None of the values below was calculated or measured; each is a machine-learned estimate of what the named method would yield. Some random noise has been added.

For an overlayer of NiAl(110) on B-ended aluminium diboride-type YB2(0001) with 4.3e14 atoms/cm² of C at the buried interface (remark: not checked against measurements), the film-substrate work of separation (including relaxation, with the impurity remaining on the surface where it is more stable) at the estimated r2SCAN level of theory is about 2.62 J/m².
Question: For the Cu(001)/aluminium diboride-type MgB2(10-11) boundary decorated with Si at a coverage of 0.46 ML (remark: not checked against measurements), what is the work of separation in estimated r2SCAN? Answer: 1.82 J/m².
The relaxed work of separation (cost per unit area of detaching the film, with the impurity on the more favourable face) for the Pd(111)/α-MoB-type MoB(112) boundary decorated with B impurities at 5.2e14 cm⁻² (remark: not checked against measurements), according to estimated r2SCAN, is about 2.8 J/m2.
The table lists the estimated r2SCAN relaxed work of separation (impurity left on the energetically preferred surface) for B-ended W2B(001) (CuAl2 structure) covered first with F at a coverage of 0.44 ML and then with W(110) (remark: not checked against measurements) as 0.41 J/m2.
Within estimated r2SCAN, the relaxed work of adhesion for Nb(110)/Al2O3(11-20) (corundum structure) with F at 0.20 monolayer coverage between film and substrate (remark: not checked against measurements) comes to 1.6 J/m².
The estimated r2SCAN result for the work of adhesion (energy per area to part the interface into relaxed surfaces, leaving the impurity where the energy is lower) of the Cu(001)/WC-ended ζ-Fe2N-type W2C(110) interface with P at a dose of 1.3e15 cm^-2 (remark: not checked against measurements) is 1.48 J/m².
When the Rh(111)/PtSi(011) (MnP structure) interface with F at 1/4 monolayer coverage (remark: not checked against measurements) is treated with estimated r2SCAN, the work of separation is 1.09 J/m2.
Going by estimated r2SCAN+rVV10, the relaxed separation work for a layer of Ta(110) on a substrate of TiO2-ended SrTiO3(001) (cubic perovskite structure) with F at 1/2 monolayer coverage sandwiched between them (remark: this method failed a lab check: a work of adhesion's change between two substrates) should be 1.3 J/m².
